# Surrogate-model predictions

crystal	space group	case	functional	remark	result
Ti2AlO	P63/mmc	(10-10) surface	an ML model of the study of adsorption in HSE06+D4 (starting from r2SCAN's structures)	-	CO adsorption energy (HSE06+D4) -1.93 eV
MnRu2Rh9	No. 2	-	ML-r2SCAN meta-GGA	-	formation energy from the elements -0.06 eV atom⁻¹
Ag6ZnBe2Si3Se12	No. 82	-	ML-r2SCAN+rVV10	-	mean κ_lat at 300 K with no phonon–isotope scattering (r2SCAN phonon BTE) 0.50 W/m·K
amorphous Ir63Ba37 oxynitride with 61% N	-	-	ML-r2SCAN with HSE06's shift	a learned potential made the glass; this method failed a lab check	estimated Tauc-plot optical bandgap 2.70 eV
Y2Ti4Ga3B3	No. 15	-	ML-r2SCAN meta-GGA	-	estimated band gap 0.00 eV
a-Ag28In16Se56	-	-	ML-r2SCAN with HSE06's shift	a learned potential made the glass; this method failed a lab check	estimated Tauc-plot optical bandgap 0.94 eV
SrHBr(001) [P4/nmm] deposited on GdNbO4(110) [C2/c]	-	-	ML-r2SCAN+rVV10	this method failed a lab check	separation work 0.41 J m⁻²
SrNi4P2	Cmmm	(100) surface	ML-r2SCAN meta-GGA	-	work function Φ 3.83 eV